Pm-3m LaCd(110) on Pbam PbZrO3(001), fit 2 by ML-r2SCAN+rVV10 (remark: this method failed a lab check) -> work of separation 1.84 J/m^2
Ti3Ir/GaAs(110) metal-semiconductor junction by ML-r2SCAN with HSE06 band edges (remark: this method failed a lab check) -> electron barrier height 0.47 eV
SrMgP3O2N5 [P21/c], Pm(Sr) by ML-r2SCAN with HSE06 band edges (remark: further charges may be stable; 4f levels left out) -> E(+/0) - E_VBM 4.36 eV
KBa2Sr2LaS4O2 [R-3m] by ML-r²SCAN -> mean κ_lat at 300 K with no phonon–isotope scattering (r2SCAN phonon BTE) 2.92 W/mK